{"compound": "Y4PtGa", "space_group": "F-43m", "method": "ML-r²SCAN", "interband ε2 (3 eV)": 10.2}
{"compound": "Pd3Rh2Ag2", "space_group": "Cmmm, orthorhombic", "method": "ML-r²SCAN", "interband ε2 (3 eV)": 11.2}